Properties predicted by machine learning for real and hypothetical materials (not calculations)

amorphous Al58Y31Si11 oxynitride with 6% N by ML-r²SCAN+rVV10 (remark: a learned potential made the glass) → modulus of elasticity in tension 124 GPa
monoclinic BiTmO3 (P2, No. 3) by ML-r²SCAN → average lattice thermal conductivity κL at 300 K without isotope scattering (Boltzmann transport equation, r2SCAN) 2.64 W/m·K
MnRu5 (P-62m) by ML-r²SCAN → bulk modulus K 278 GPa
monoclinic SnPd2Sr2 (C2, No. 5) by ML-r²SCAN → plasma frequency 2.37 eV